Machine-learning estimates, not calculations

Formula, Space group, System, Functional, Result
WS2, P63/mmc, "interstitial Pd diffusion, bulk 2H, charge 0", ML-r2SCAN, long-range migration barrier 0.82 eV
LiTaO3, R3c, "Ru migration by the interstitial mechanism, rhombohedral, charge +1", surrogate HSE06, migration barrier 2.05 eV
HfO2, P21/c, "interstitial P atom in the +3 charge state, monoclinic", ML-estimated r2SCAN, migration barrier 2.65 eV
InGaAs2, -, "Sn(i)(+1), ordered zinc-blende", estimated HSE06, migration barrier 0.73 eV